Estimated by a model fitted to DFT

| crystal | symmetry | system | theory | result |
|---|---|---|---|---|
| wurtzite GaN | - | complex of a Se atom occupying a N site and Se at a N site | ML-estimated HSE06 | binding energy (attraction positive) for Se_N(+1) + Se_N(+1) → Se_N–Se_N(+2) -0.44 eV |
| 4H-SiC | P63mc | single Ge atom replacing Si with a single H interstitial as its nearest neighbour | ML-HSE06 | charge-conserving binding energy for Ge_Si(0) + H_i(-1) → Ge_Si–H_i(-1) -0.02 eV |
| monoclinic HfO$_2$ | - | vanadium in an interstitial position paired with hafnium-site niobium | ML-HSE06 | binding energy E$_b$ (positive = bound) for neutral pair from neutral constituents 0.64 eV |
| alpha-quartz GeO2 | - | S at an O site beside N in place of one O atom | surrogate HSE06 | binding energy (positive if they attract) (N_O(-1) + S_O(0) → N_O–S_O(-1)) 0.34 eV |
| hafnon, HfSiO4 | - | first-neighbour pair formed by the Sr_Hf substitutional defect and Sn at a site normally held by Hf | surrogate HSE06 | binding energy with pair and constituents neutral 0.24 eV |
| c-Si | - | Pd on the Si sublattice and a single Ag atom replacing Si side by side | ML-predicted HSE06 | energy gain upon Ag_Si(-1) + Pd_Si(0) → Ag_Si–Pd_Si(-1) 1.75 eV |
| β-Ga2O3 | - | B on Ga's site next to a vacancy of O | ML-HSE06 | energy gain upon B_Ga(0) + v_O(+2) → B_Ga–v_O(+2) 1.14 eV |
| β-Si3N4 | - | single Mg atom replacing Si immediately neighbouring the La-on-Si substitution | ML-estimated HSE06 | energy released by the reaction La_Si(0) + Mg_Si(0) → La_Si–Mg_Si(0) 1.59 eV |